ML-r2SCAN+rVV10 with HSE06 band edges gives Fm-3m Co2MnSn(110) on F-43m ZnSe(100) (remark: this method failed a lab check) a Schottky barrier Φ$_n$ of 1.3 eV.

ML-r2SCAN predicts that Na and Cu on each other's sites in NaCuAl$_2$O$_4$ in P$\bar{6}$m2, hexagonal (charge: 0) has a defect formation energy E$_{form}$ of a closely spaced antisite pair of 1.4 eV.

ML-r2SCAN+rVV10 predicts that the PdTe$_2$/1L-WSi$_2$N$_4$ contact has an unrelaxed interfacial cleavage energy of 0.3 J m⁻².

ML-r2SCAN predicts that the (211) surface of Pd5Ga2Ge in Pbam has a surface formation energy of 1.2 J m⁻².

ML-r2SCAN gives Sc2Al4CrGaC5 in R3m a shear modulus of 100 GPa.

ML-r2SCAN gives amorphous La42Al29As29 oxide (remark: a learned potential made the glass) a predicted bandgap energy with band tails included of 4.0 eV.

an ML model of a dielectric-dependent hybrid+SOC predicts that the interface of β-AlGaO$_3$ with β-Al$_{1.5}$In$_{0.25}$Ga$_{0.25}$O$_3$ on β-Al$_{1.25}$Ga$_{0.75}$O$_3$(010) (remark: this method failed a lab check) has a valence band offset of the first layer with respect to the second layer of 0.2 eV.

ML-PBE0 gives barium lutetium tantalate (Ba$_2$LuTaO$_6$) in P$\bar{3}$m1, trigonal a clamped-ion dielectric permittivity ε(∞) of 4.0.

ML-r2SCAN+U and HSE06 gives LiSc$_2$FeO$_6$ in R$\bar{3}$, rhombohedral a static k value of 22.

ML-r2SCAN+rVV10 gives W$_{0.47}$Ti$_{0.28}$Zn$_{0.25}$O$_{2.22}$ glass (remark: a learned potential made the glass) a mass density (ρ) of 5.4 g cm⁻³.

ML-r2SCAN gives BiTaO4 in Cmc21 an electron band mass of 0.9 m_0.

ML-HSE06 gives BaCaCdBi$_2$ in Cmc2$_1$, orthorhombic a predicted energy band gap of 0.4 eV.

ML-PBEsol predicts that a (101)-oriented ZrMoC$_2$ surface in Pnma, orthorhombic has a work function φ of 3.1 eV.

ML-r2SCAN+rVV10 with HSE06 band edges predicts that a monoclinic Al$_2$O$_3$ (100)/CsSrCl$_3$ (100) [Pm$\bar{3}$m] stack has a valence band offset of the film with respect to the substrate of -0.1 eV.

ML-r2SCAN and HSE06 predicts that MnFe4W3O16 in C2 has a static k value of 23.

ML-r2SCAN+rVV10 with HSE06 band edges predicts that ZnAs$_2$ (100) contacted by Tl (0001) (remark: this method failed a lab check) has a Schottky barrier Φ$_n$ of 0.5 eV.

ML-HSE06 predicts that Tl$_3$Bi$_2$AlS$_6$ in R3m, rhombohedral has a predicted energy band gap of 1.1 eV.

ML-r2SCAN predicts that v$_{\mathrm{Ir}}^{×}$ in ordered IrSn$_{0.0625}$Si$_{0.9375}$ in Cm, monoclinic (Ir-rich growth conditions) has a formation energy of 0.5 eV.

ML-r2SCAN+rVV10 with HSE06 band edges gives a GaF$_3$ (10$\bar{1}$4)/ZnSe (110) stack a valence band offset of the film with respect to the substrate of -5.5 eV.

ML-r2SCAN predicts that a neutral Sn vacancy in CuAuSn2 in P-3m1 (Sn-rich) has a formation energy of 1.2 eV.

ML-r2SCAN predicts that Cd$_2$NbO(AsO$_4$)$_2$F in P2$_1$, monoclinic has a static k value of 13.

ML-r2SCAN predicts that the (100) surface of AlVTcGe2O9 in Pnma has an ionisation energy of 5.8 eV.

ML-r2SCAN gives v$_{\mathrm{O}}^{×}$ in K$_5$SiO$_4$(OH) in C2/m, monoclinic (O-rich growth conditions) a formation energy of 4.6 eV.

ML-r2SCAN gives SrBe$_2$As$_2$ in Pnma, orthorhombic (temperature: 300) a directionally averaged lattice thermal conductivity κ$_l$ at room temperature for a monoisotopic composition (Peierls–Boltzmann equation, r2SCAN) of 7 W/m-K.